Machine-learning estimates, not calculations

| formula | space group | system | functional | remark | result |
|---|---|---|---|---|---|
| θ-Al2O3 | C2/m, #12 | diffusion of interstitial Cd, q = +2 | estimated r2SCAN | - | migration barrier 0.81 eV |
| diamond-cubic Ge | Fd-3m, #227 | diffusion of interstitial Cd, q = +2 | surrogate r2SCAN | - | migration barrier 0.52 eV |
| CaF2 | Fm-3m | Te migration by the vacancy mechanism, fluorite-type, on F's site, paired with a vacancy of F, charge 0 | estimated HSE06 | - | migration barrier 2.34 eV |
| InGaZnO4 | P2/m | Ta migration by the interstitial mechanism, ordered crystalline, charge +2 | ML-predicted HSE06 | - | migration barrier 1.13 eV |
| monoclinic ZrO2 | P21/c, #14 | O(i)–Ni(i) | ML-predicted HSE06 | shallow levels aren't counted | (2+/3+) defect level below the bottom of the conduction band 4.4 eV |
| Si2N2O | Cmc21, #36 | complex of vanadium in an interstitial position and a F dopant on a N site | surrogate HSE06 | shallow levels aren't counted | (0/+) defect level above the top of the valence band 4 eV |
| beta-Ga2O3 | C2/m | Cd on Ga's site next to Ti on Ga's site | ML-predicted HSE06 | shallow levels aren't counted | (+/2+) defect level above the top of the valence band 0.23 eV |
| molybdenite (MoS2) | P63/mmc, #194 | Sr(Mo)–Li(Mo) | surrogate HSE06 | - | pairing energy for Li(Mo)′ + Sr(Mo)^{×} -> (Li(Mo)-Sr(Mo))′ (energy cost of separating the pair) 2.1 eV |
| fcc Ir | Fm-3m, #225 | vacancy-mediated Zn diffusion on the Ir sublattice | ML-estimated r2SCAN | - | migration barrier 2.37 eV |
| zinc-blende GaP | F-43m | S on P's site next to interstitial vanadium (V, which isn't a vacancy) | estimated HSE06 | shallow levels aren't counted | (+/2+) defect level above the top of the valence band 1.16 eV |
| zircon-type HfSiO4 | I41/amd, #141 | diffusion of interstitial Br, q = +3 | ML-r2SCAN | - | migration barrier 1.08 eV |
| wurtzite AlN | P63mc, #186 | As(N)–Ag(Al) | surrogate HSE06 | shallow levels aren't counted | (0/+) defect level above the top of the valence band 1.62 eV |
| rutile SnO2 | P42/mnm, #136 | N(O)–As(O) | surrogate HSE06 | - | pairing energy for p-type limit, EF = Ev (energy cost of separating the pair) -1.6 eV |
| zincblende InP | F-43m, #216 | La(In)–Be(In) | ML-estimated HSE06 | - | pairing energy for neutral defects (energy cost of separating the pair) 0.2 eV |
| diamond cubic Si | Fd-3m | Te on Si's site next to interstitial Co | estimated HSE06 | - | pairing energy for Te(Si)^{•} + Co(i)^{•} -> (Te(Si)-Co(i))^{••} (energy cost of separating the pair) -0.22 eV |
| 4H-SiC | P63mc | Cl on C's site next to Cl on C's site | estimated HSE06 | - | pairing energy for Cl(C)′ + Cl(C)′ -> (Cl(C)-Cl(C))′′ (energy cost of separating the pair) 0.63 eV |